Neural-network predictions for known or invented materials:

ML-r²SCAN predicts that La2PtSnGe2 (P-6m2) has a wavelength (dip in reflectance) of 479 nm.
ML-r²SCAN gives Sr2YRh3Sn4 (P-4m2) a wavelength (dip in reflectance) of 514 nm.
ML-r²SCAN predicts that HfNb3As4 (Pnma) has a wavelength (dip in reflectance) of 467 nm.
ML-r²SCAN predicts that TiV2AlC2 (P6_3/mmc) has a wavelength (dip in reflectance) of 505 nm.
ML-r²SCAN+rVV10 gives PtAg2 (Immm) a wavelength (dip in reflectance) of 508 nm.
ML-r²SCAN predicts that Ta2Cr4Zn3C3 (C2/c) has a wavelength (dip in reflectance) of 451 nm.
ML-r²SCAN predicts that ZrTaN (P4/mmm) has a wavelength (dip in reflectance) of 451 nm.
ML-r²SCAN gives Ba2Ni4SiSb3 (P-4m2) a wavelength (dip in reflectance) of 462 nm.
ML-r²SCAN+U gives NdO (Fm-3m) a wavelength (dip in reflectance) of 455 nm.
ML-r²SCAN gives Sc4PoGa5 (P4/mmm) a wavelength (dip in reflectance) of 501 nm.
ML-r²SCAN+rVV10 predicts that Ta2NiS6 (Cmc2_1) has a wavelength (dip in reflectance) of 539 nm.
ML-r²SCAN gives CeNi2Ge3 (P6/mmm) a wavelength (dip in reflectance) of 430 nm.
ML-r²SCAN gives TbNi2Ga2C (P4/mmm) a wavelength (dip in reflectance) of 504 nm.
ML-r²SCAN predicts that MgV4Al (C2/m) has a wavelength (dip in reflectance) of 577 nm.
ML-r²SCAN predicts that Sr2Mg4Zr3Co2Rh (P4/mmm) has a wavelength (dip in reflectance) of 544 nm.
ML-r²SCAN+rVV10 predicts that SrCaSiSnAs2P (P6_3mc) has a wavelength (dip in reflectance) of 568 nm.
ML-r²SCAN gives Ba3HfCu2Sn2Au (Pbcm) a wavelength (dip in reflectance) of 462 nm.
ML-r²SCAN predicts that Ba3Ti2V10Cu3Sb10 (R3m) has a wavelength (dip in reflectance) of 518 nm.
ML-r²SCAN gives ordered BaIn0.75Ga0.25 (Pmm2) a wavelength (dip in reflectance) of 537 nm.
ML-r²SCAN gives Ti5ZnGe2Pd2 (Amm2) a wavelength (dip in reflectance) of 457 nm.
ML-r²SCAN predicts that Tl5PbSi3 (P-3m1) has a wavelength (dip in reflectance) of 526 nm.
ML-r²SCAN predicts that Ti2Zn3Al3 (P-1) has a wavelength (dip in reflectance) of 458 nm.
ML-r²SCAN gives BaCaZn (I4mm) a wavelength (dip in reflectance) of 461 nm.
ML-r²SCAN gives Fe5Ni2Os (I4/mmm) a wavelength (dip in reflectance) of 497 nm.